A fitted model's guesses for possibly hypothetical materials

C2/m Ga4GeO8(20-1) on F-43m GaAs(111)A, fit 2 | ML-r2SCAN+rVV10 (remark: this method failed a lab check) | ideal work of separation: 0.73 J/m^2
β-AlIn0.25Ga0.75O3/β-Al1.5Ga0.5O3 on β-Al0.75Ga1.25O3(001) | an ML model of a dielectric-dependent hybrid + spin-orbit coupling (remark: this method failed a lab check) | valence band lineup (β-AlIn₀.₂₅Ga₀.₇₅O₃ measured from β-Al₁.₅Ga₀.₅O₃): 0.21 eV
Ag3 Ga3 La2 N1 Sc2 Y1 (F4̄3m) | ML-r2SCAN meta-GGA | E_form: -0.68 eV atom⁻¹
Fm3̄m ScN(100)/Fm3̄m ThO₂(110) stack | ML-r2SCAN+rVV10 with HSE06 band edges | valence band lineup (ScN measured from ThO₂): 2.63 eV
O5 V2 (Pmmn), Si at the vanadium position | ML-r2SCAN+rVV10 with HSE06 band edges (remark: further charges may be stable) | acceptor level (-/0) above E_v: 1.98 eV
Cl24 Fr4 Nb1 Ta3 (Cm) | ML-r2SCAN meta-GGA | rigidity modulus: 4.60 GPa
interface of GaAsP (P fraction 0.5) with InAlAs (In fraction 0.8125) (substrate: In₀.₅Al₀.₅As(001)) | ML-HSE06 + spin-orbit coupling (remark: this method failed a lab check) | valence band lineup (GaAs₀.₅P₀.₅ measured from In₀.₈₁₂₅Al₀.₁₈₇₅As): 0.06 eV
two-layer NaNbCl₆ | ML-r2SCAN+rVV10 (remark: this method failed a lab check) | W_sep: 0.219 J/m^2
MnSO4·4H2O (P21/c) | ML-r2SCAN+U | hole mass: 21.3 m_e
Ga1 Mg1 Sr1 Zn2 (Cmmm) | ML-r2SCAN meta-GGA | plasma frequency ω_p: 5.16 eV
amorphous Co₇₈Ti₁₀B₁₂ (at.%) | ML-r2SCAN meta-GGA (remark: a learned potential made the glass; the modulus is about 15% above a fully relaxed glass's) | Young's modulus (Y): 163 GPa
Ca4 N2 Ru1 Sn1 (P3m1) | ML-r2SCAN meta-GGA | plasma frequency ω_p: 3.51 eV